| Compound | Symmetry | Method | Remark | Result |
|---|---|---|---|---|
| Mg$_7$Be$_8$InS$_{16}$ | P-4 | ML-r2SCAN+rVV10 | - | predicted band gap 0.6 eV |
| Tc$_3$Al/a-SiO$_2$ interface | - | ML-DFT (r2SCAN) | a learned potential made the glass | unrelaxed work of separation 1.1 J/m² |
| melt-quenched amorphous gallium-silicon-arsenic-selenium-sulfur (4 at.% Ga, 25 at.% Si, 12 at.% As, 3 at.% Se and 56 at.% S) | - | an ML model of a learned potential | - | density 2.2 g/cm³ |
| melt-quenched amorphous Ti$_{18.4}$In$_{8.3}$Ge$_8$O$_{65.3}$ | - | ML-r2SCAN+rVV10 | a learned potential made the glass | formation energy -2.6 eV/atom |
| (3-1-21) Li$_2$ZrTiSi$_2$ surface | R-3 | ML-DFT (r2SCAN) | - | work function 3.3 eV |
| Al3In5Ga2O15 | C2 | ML-hybrid DFT (HSE06) | - | energy of formation -2.1 eV per atom |
| ScAg$_4$F$_9$ | C2/m | ML-r2SCAN+U | - | energy of formation -2.1 eV per atom |
| Ca in Cu at 700 K | - | ML-DFT (r2SCAN) | - | free energy of segregation to grain boundaries -1.3 eV |